Estimates from a network trained on simulations (not first-principles results)

With ML-DFT-PBEsol, we obtain for rhombohedral ordered Hf0.4Ti0.6Ge (R-3m) a formation energy of -0.63 eV atom⁻¹.

With ML-r2SCAN with HSE06 band edges, we obtain for a vanadium dopant on a Sn site in tetragonal Cu2BeSnSe4 (I-4) (growth conditions most conducive to defect formation) (remark: further charges may be stable) a formation energy with the Fermi level at midgap of 1.01 eV.

With ML-r2SCAN+rVV10, we obtain for amorphous Bi69Si31 oxide (remark: a learned potential made the glass) a formation energy E_f of -1.91 eV atom⁻¹.

Calculations on a F dopant on an O site in monoclinic zinc oxysulphate (Zn3O(SO4)2) (P21/m) with ML-r2SCAN with HSE06 band edges (remark: further charges may be stable) yield a (+/0) defect level above the top of the valence band of 4.06 eV.

With ML-DFT (r2SCAN), we obtain for a neutral vacancy on the K sublattice in rhombohedral K8V7Cr2Cu14S32 (R3m) (K-rich limit) a formation energy of 3.01 eV.

With ML-DFT (r2SCAN), we obtain for Ag3BrCl2 (P-3m1) a bulk modulus B0 of 44.6 GPa.

With ML-r2SCAN+rVV10 with HSE06 band edges, we obtain for Ti(0001) on BaO(110) (rock salt structure) an electron barrier height of -0.16 eV.

With an ML model of a learned potential, we obtain for melt-quenched amorphous Al0.8Si0.2O1.6 a density of 2.79 g/cm3.